Task: estimate the ML-r2SCAN+rVV10 with HSE06 band edges result for the IrO₂ (110)/MoSSe monolayer (S side down) contact (remark: this method failed a lab check).
Answer: electron barrier 1.15 eV

Q: What does ML-RPBE give for AgS₄Ta₃ (010) (P1̄, triclinic)?
A: The adsorption energy of NH3 by RPBE is -0.73 eV.

Task: estimate the ML-r2SCAN+rVV10 result for Ag₂As₅Li₃Sr₅ (Pnma, orthorhombic).
Answer: shear modulus 34.4 GPa

Task: estimate the ML-r2SCAN meta-GGA result for the AlGaN₂ (101̄0)–Re₂P interface.
Answer: interface energy 2.09 J/m²

Task: estimate the ML model of a dielectric-dependent hybrid+SOC result for the junction between NaTaO₃ and SrSnO₃ grown on SrGeO₃(001) (remark: this method failed a lab check).
Answer: hole barrier from the first layer into the second 0.27 eV

Q: What does ML-r2SCAN+rVV10 with HSE06 band edges give for PtSb (101̄0)/SnF₃ (100) (remark: this method failed a lab check)?
A: The electron barrier is 1.15 eV.

Q: What does ML-r2SCAN meta-GGA give for Ga₃In₂NO₆ (P1̄, triclinic) (at 300 kelvin)?
A: The isotopically pure lattice thermal conductivity is 15.3 W/(m K).

Task: estimate the ML-r2SCAN+rVV10 with HSE06 band edges result for monolayer WS2 on RuAl(110) (remark: this method failed a lab check).
Answer: electron barrier 0.84 eV

Task: estimate the ML-r2SCAN meta-GGA result for antiperovskite AlCTb₃.
Answer: formation energy -0.49 eV/atom

Task: estimate the ML-r2SCAN meta-GGA result for AsAu₄InSb₁₅ (C2/c, monoclinic).
Answer: plasma frequency 3.46 eV

Task: estimate the ML-r2SCANh result for Ag24CAs7HS31 (Cm).
Answer: formation energy -0.13 eV/atom

Task: estimate the ML-r2SCAN meta-GGA result for AuGaRuV (P4mm, tetragonal).
Answer: formation energy -0.29 eV/atom

Q: What does ML-r2SCAN and r2SCAN+rVV10 give for Se₃Si (C2/m, monoclinic)?
A: The electronic permittivity is 5.76.

Q: What does ML-DFT-LDA give for AuN₂Sc₃ (101̄1) (P6₃/mmc, hexagonal)?
A: The surface energy is 1.72 J/m2.

Q: What does ML-r2SCAN meta-GGA give for F dissolved in Ti at 850 K?
A: The free energy of segregation to grain boundaries is -0.15 eV.

Task: estimate the ML-r2SCAN meta-GGA result for RbEuP4O12 (C2/c).
Answer: shear modulus 25.4 GPa

Task: estimate the ML-r2SCAN+rVV10 result for ordered Cd₀.₂₅Mg₀.₇₅Se (P4/mmm, tetragonal).
Answer: estimated band gap 0.75 eV

Task: estimate the ML-r2SCAN meta-GGA result for the V_{Sb}⁰ defect in Ga₄LaO₂₄Rh₄Sb₆Y (P2/m, monoclinic) (Sb-rich).
Answer: formation energy 3.32 eV

Task: estimate the ML-r2SCAN+rVV10 with HSE06 band edges result for the KF (100)/ScAlN₂ (100) [wurtzite (11-20)] heterointerface.
Answer: valence offset (film less substrate) -5.35 eV

Q: What does ML-r2SCAN+rVV10 give for P63/mmc PdTe(10-10) on Fddd TiSi2(111) (remark: this method failed a lab check)?
A: The work of separation is 1.55 J/m².

Q: What does an ML model of a dielectric-dependent hybrid+SOC give for the junction between KTaO₃ and BaZr₀.₂₅Ti₀.₇₅O₃ grown on KNb₀.₅Sb₀.₅O₃(001) (remark: this method failed a lab check)?
A: The electron barrier from the first layer into the second is -0.23 eV.

Q: What does ML-HSE06+SOC give for the junction between AlAsSb (Sb fraction 0.5625) and GaAsSb (Sb fraction 0.125) grown on GaAs(001) (remark: this method failed a lab check)?
A: The electron barrier from the first layer into the second is -0.05 eV.

Task: estimate the ML-HSE06 hybrid DFT result for C₆O₁₈Th₂Ti (310) (Pnnm, orthorhombic) (from the bulk band edges).
Answer: ionization energy 8.76 eV

Task: estimate the ML-r2SCAN meta-GGA result for amorphous Ge₃₈In₁₁S₅₁ (remark: a learned potential made the glass).
Answer: static dielectric constant 20.7